According to ML-HSE06, Bi3AsTe3 (R3m) has an electronic permittivity of 28.7.
At the ML-r2SCAN+rVV10 with HSE06 band edges level, a Li-for-Zn substitution in defect chalcopyrite zinc aluminum telluride (in the growth that favours it most) (remark: further charges may be stable) shows a formation energy with Fermi level in mid gap of -0.08 eV.
At the ML-r²SCAN level, a single lanthanum impurity atom in indium metal (No. 217) shows a heat of solution from its element of -1.64 eV.
At the ML-r²SCAN level, ScIr4Al3 (No. 166) shows a plasma frequency of 2.60 eV.
At the ML-r2SCAN with HSE06 band edges level, a Ti-for-Al substitution in CaAlTaO5 (No. 15) (in the growth that favours it most) (remark: further charges may be stable) shows a formation energy with Fermi level in mid gap of -0.85 eV.
At the ML-r²SCAN level, SrPtAs (No. 194) shows a predicted band gap of 0.00 eV.
At the ML-r²SCAN level, Na2Co2WSeO9 (No. 7) (remark: without LO-TO splitting) shows a highest zone-center phonon of 879 cm⁻¹.
According to ML-r²SCAN, Ti7ZnPt3C5 (No. 123) has a shear modulus of 114 GPa.